Surrogate-model predictions for real and hypothetical materials (not first-principles results).

## Ge₃La₂Ru in No. 194
ML-r²SCAN results
density of states at the Fermi level: 0.36 per eV per atom

## Ba₂IrSi in No. 160
ML-r²SCAN+rVV10 results
CIELAB lightness: 73

## Ba₆Te₈Zr in No. 225, at 300 K
ML-r²SCAN results
κ_ph: 1.7 W/mK

## HfAl4CoNi18 in Cmme
ML-r²SCAN results
66 component of the elastic stiffness tensor in Voigt notation: 135 GPa